Estimates from a network trained on simulations for real and hypothetical materials (not simulated directly).

formula	theory	Schottky barrier to the conduction band [eV]
RuAl(110) on BeAl<sub>2</sub>O<sub>4</sub>(101)	ML-r2SCAN+rVV10 with HSE06 band edges	4.51